Estimates only: a machine-learned model predicted what each named method would give, and no value below is a calculation or measurement. Some random noise has been added.

Result for the W(110)-on-Sr-terminated SrVO$_{3}$(001) interface carrying 1.4e15 Cl atoms per square centimetre (remark: this method has passed no lab check, and failed one on pairs that react), estimated r2SCAN+rVV10 level, impurity-modified work of separation: 1.85 J m-2.
Our estimated HSE06 estimate of the overall cluster binding energy (all species neutral, positive when more stable than the fully separated parts) for a vacancy decorated with two Sn and one Se on adjacent substitutional sites in diamond-cubic Ge (Fd-3m) is 3.1 eV.
The table lists the estimated r2SCAN interfacial dopant segregation energy for a single Ag interstitial at the buried interface of Al-covered Si(111) (remark: an idealized interface) as -3.00 eV.
For the E_b (neutral pair from neutral constituents, positive = bound) for interstitial Co next to interstitial W in CuAu-I ordered InGaAs2 (P-4m2, an ordered alloy), the estimated HSE06 value is 1.67 eV.
The entry for the Nb interstitial at the interface between Pt$_{2}$Sn$_{3}$ and Si(111) (remark: an idealized interface) records the estimated r2SCAN segregation energy (final minus initial energy as the dopant leaves the semiconductor interior for the best interface site) as -2.3 eV.
For Cl_Ge–H_i in α-germanium, the E_bind for neutral defects (isolated defects minus complex) expected from estimated HSE06 is 1.8 eV.
Method: estimated HSE06; property: pairing energy (energy cost of separating the pair) for neutral pair from neutral constituents; structure: the complex formed by niobium on the germanium site and selenium on the germanium site in zinc-blende Si₀.₅Ge₀.₅ (ordered arrangement of the alloy atoms); value: 1.10 eV.
The estimated HSE06 prediction for the pair binding energy (neutral defects, energy released on pairing) of the Zn interstitial paired with Y at a substitutional site in diamond cubic Si is 2.2 eV.
Evaluating the pairing energy (positive = bound) for neutral defects for a vacancy of Al next to Bi on As's site in zinc-blende AlAs (F-43m) with estimated HSE06 gives 1.15 eV.
The entry for an interstitial Li atom at the buried interface of HfGe (FeB type)-covered Si(001) (remark: an idealized interface) records the estimated r2SCAN interfacial segregation energy (energy at the preferred interface site, taking the semiconductor interior as zero) as -1.0 eV.
Evaluating the binding energy Eb for neutral pair from neutral constituents (> 0 is attractive) for the carbon-iron pair (C(O)–Fe(i)) in cubic scandium sesquioxide (Ia-3) with estimated HSE06 gives 4.7 eV.
In the case of the (Pd_In + Cd_In) complex in ZB indium monophosphide, the complex binding energy (positive means attraction) for neutral defects from estimated HSE06 is 0.08 eV.
In the case of the Ni(111)/N-terminated Ta$_{2}$N(11$\bar{2}$1) interface after the addition of N at 2.9 atoms per nm² (remark: this method has passed no lab check, and failed one on pairs that react), the relaxed work of separation from estimated r2SCAN+rVV10 is about 2.7 J m-2.
The predicted E_bind (> 0 is attractive) for neutral pair from neutral constituents for the Ag-O pair (Ag_Ga–O_i) in beta-gallium oxide (C2/m), using estimated HSE06, is 0.2 eV.
With the estimated r2SCAN functional, the segregation energy (final minus initial energy as the dopant leaves the semiconductor interior for the best interface site) for the SnO$_{2}$/Si(001) heterointerface hosting the Zn_i defect (remark: an idealized interface; a learned potential made the glass) works out to -3.0 eV.
With exchange and correlation described by estimated HSE06, the E_bind (positive = bound) for neutral defects for Ru on Si's site next to Se on Si's site in zinc-blende SiGe (F-43m, an ordered alloy) is 1.5 eV.
The value we adopt for the estimated r2SCAN work of separation (relaxed separated slabs minus the joined interface, per unit area, with the impurity on its preferred side) of a film of W(110) on HfC(001) with 1.2e15 atoms/cm² of O at the interface (remark: not checked against measurements) is about 0.72 J m-2.
